Approximate values from a learned model for real and hypothetical materials

crystal	space group	theory	shear modulus [GPa]
cubic PbPm	Pm3̄m	ML-r2SCAN meta-GGA	18.6
rhombohedral Cu₃YSe₃	R3̄	ML-r2SCAN meta-GGA	28.9
orthorhombic Cu₃SbTe₄	Pmn2₁	ML-r2SCAN+rVV10	20.2
tetragonal C₃₂H₃₂IN₄O₄Ir₂	I4̄	ML-r2SCAN+rVV10	5.0